Approximate values from a learned model for real and hypothetical materials

ML-r2SCAN meta-GGA gives the (10-10) AgSn3Y5 surface in P6_3/mcm a work function of 4.0 eV.
ML-r2SCAN meta-GGA predicts that the (11-22) C2Mn3Zn surface in P6_3/mmc has a work function of 4.3 eV.